Estimated by a model fitted to DFT

Compound	Method	Remark	Work of separation [J/m²]
monoclinic alumina(100) covered by orthorhombic iron monoboride (001)	ML-estimated r2SCAN+rVV10	this method failed a lab check: work of separation	0.93
tetragonal niobium tetratelluride (110) covered by cubic rhodium(111)	ML-estimated r2SCAN+rVV10	-	1.75
Fm-3m K2Te(110) on F-43m TiNiSn(110)	ML-estimated r2SCAN+rVV10	-	0.98
niobium(110) deposited on indium oxide (110) (bixbyite type)	ML-estimated r2SCAN+rVV10	this method failed a lab check: a work of adhesion's change between two substrates	3.29
titanium nitride (001) deposited on ζ-Fe2N-structured ditungsten carbide (101)	ML-estimated r2SCAN+rVV10	this method has passed no lab check, and failed one on pairs that react	3.05
hexagonal hafnium(10-11) covered by monoclinic niobium diantimonide (10-1)	ML-estimated r2SCAN+rVV10	-	2.58
cubic cesium hexachloroplumbate(IV) (111) covered by rhombohedral antimony triiodide (0001)	ML-estimated r2SCAN+rVV10	-	0.19
orthorhombic nickel diantimonide (101) covered by cubic Cu3Au(111)	ML-estimated r2SCAN+rVV10	-	1.85
P4/mmm TiAl(101) on I-42d AgGaS2(110)	ML-estimated r2SCAN+rVV10	this method failed a lab check: work of separation	2.07
monoclinic hafnium tritelluride (001) covered by cubic erbium antimonide (100)	ML-estimated r2SCAN+rVV10	-	0.53
Pm-3m LaZn(111) on P63/mmc Os(10-10)	ML-estimated r2SCAN+rVV10	-	3.77
Zr(0001) on NiGe(111) (MnP structure)	ML-estimated r2SCAN+rVV10	this method has passed no lab check, and failed one on pairs that react	3.71
rhombohedral Ti5Al2C3(0001) covered by monoclinic hafnium tritelluride (001)	ML-estimated r2SCAN+rVV10	-	2.69
cubic chromium(110) covered by cubic NdCd(100)	ML-estimated r2SCAN+rVV10	-	2.69
cubic palladium diarsenide (110) covered by cubic LuPd(110)	ML-estimated r2SCAN+rVV10	-	2.76
Fm-3m Pt(100) on F-43m CdTe(110)	ML-estimated r2SCAN+rVV10	this method failed a lab check: work of separation	2.15
I41/a SrWO4(101) on Cmcm Sr2Ta2O7(010)	ML-estimated r2SCAN+rVV10	-	0.8
cubic copper(I) chloride (110) covered by monoclinic PbTi3O7(100)	ML-estimated r2SCAN+rVV10	-	0.55
P42/mnm FeF2(110) on C2/m CuNbO3(110)	ML-estimated r2SCAN+rVV10	-	1.26
Co(0001) on Sc-ended ScB2(0001) (aluminium diboride structure)	ML-estimated r2SCAN+rVV10	this method has passed no lab check, and failed one on pairs that react	4.04
trigonal Co2AlSi2(0001) covered by cubic MgAg(111)	ML-estimated r2SCAN+rVV10	-	2.2
Cu3Au(111) deposited on wurtzite-structured zinc oxide (11−20)	ML-estimated r2SCAN+rVV10	this method failed a lab check: a work of adhesion's change between two substrates	1.33
monoclinic lanthanum niobate (010) covered by cubic rhodium(111)	ML-estimated r2SCAN+rVV10	this method failed a lab check: work of separation	1.12
nickel(001) deposited on silicon nitride (0001) (α-silicon nitride type)	ML-estimated r2SCAN+rVV10	this method failed its lab check	2.96